Machine-learning estimates, not calculations

When the (Li_Hf + F_O) complex in polar orthorhombic hafnia in Pca2_1 is calculated with surrogate HSE06 hybrid DFT (remark: shallow levels aren't counted), the transition level above valence band (+2/+1) is 0.47 eV.